Y$_{3}$NO$_{3}$ in #81 was studied in ML-r2SCAN and r2SCAN+rVV10, where its high-frequency relative permittivity equals 4.8.
Within ML-DFT (r2SCAN), RbMgAlS$_{3}$ in #63 is found to have a high-frequency relative permittivity of 3.9.
Within ML-DFT (r2SCAN), Sc2VSi5N3O11 in P4mm is found to have a high-frequency relative permittivity of 3.3.
Within ML-hybrid DFT (HSE06), SrAl2Se4 in Cccm is found to have a high-frequency relative permittivity of 4.9.
Ca4MgO5 in C2/m was studied in ML-DFT (r2SCAN), where its ion-clamped dielectric constant (r²SCAN) equals 3.5.
Within ML-r2SCAN+U and HSE06, SnVSe(PSe$_{4}$) in #2 is found to have a high-frequency relative permittivity of 9.
Within ML-DFT (r2SCAN), LiAgF4 in Pbcm is found to have an ion-clamped dielectric constant (r²SCAN) of 3.0.
ThTi$_{4}$Cu$_{2}$O$_{12}$ in #4 was studied in ML-r2SCAN and HSE06, where its high-frequency relative permittivity equals 5.1.
Within ML-DFT (r2SCAN), SrIn2ThO6 in P4/nbm is found to have an ion-clamped dielectric constant (r²SCAN) of 4.2.
TiZn3Pb2O8 in P1 was studied in ML-r2SCAN and HSE06, where its high-frequency relative permittivity equals 4.9.
Within ML-DFT (r2SCAN), aluminium antimonate in #65 is found to have a high-frequency relative permittivity of 3.7.
Within ML-hybrid DFT (HSE06), Ca$_{4}$FeF$_{10}$ in #166 is found to have a high-frequency relative permittivity of 2.2.
Within ML-r2SCAN and r2SCAN+rVV10, Cd2GaAsS2 in Cmc21 is found to have a high-frequency relative permittivity of 7.1.
Within ML-hybrid DFT (HSE06), CaMg$_{2}$Rh$_{6}$O$_{12}$ in #174 is found to have a high-frequency relative permittivity of 6.1.
Within ML-r2SCANh, Nb$_{2}$Tl$_{2}$Se$_{5}$S$_{5}$ in #1 is found to have a high-frequency relative permittivity of 6.9.
Within ML-r2SCAN and PBEsol+U, Tl2CrS2F in P-3m1 is found to have a high-frequency relative permittivity of 11.
AgGaGeSe4 in I-4 was studied in ML-DFT (r2SCAN), where its ion-clamped dielectric constant (r²SCAN) equals 7.5.
Within ML-r2SCAN and r2SCAN+rVV10, CaLaSbSe in R3m is found to have a high-frequency relative permittivity of 9.
SrCaZn2Ge2Se8 in C2 was studied in ML-r2SCAN and r2SCAN+rVV10, where its high-frequency relative permittivity equals 6.3.
MgSc3GaAl2O10 in C2/c was studied in ML-HSE06, on the structure from r2SCAN, where its optical dielectric constant ε$_{∞}$ calculated with HSE06 equals 3.5.
Within ML-r2SCAN+U+rVV10 and HSE06, Cs$_{4}$Sc$_{2}$MnCl$_{12}$ in #166 is found to have a high-frequency relative permittivity of 2.9.
Zr$_{3}$MoN$_{6}$ in #11 was studied in ML-hybrid DFT (HSE06), where its high-frequency relative permittivity equals 9.
lead chloroiodide in #62 was studied in ML-r2SCAN and r2SCAN+rVV10, where its high-frequency relative permittivity equals 6.2.
Sr$_{2}$(VO$_{3}$)(OH)$_{3}$ in #189 was studied in ML-hybrid DFT (HSE06), where its high-frequency relative permittivity equals 2.9.